Properties predicted by machine learning for possibly hypothetical materials (not calculations):

We ran ML-r2SCAN meta-GGA on a neutral P-site vacancy in CdSnAsP (Cc) (P-rich conditions) and found that its ΔEf is 1.83 eV.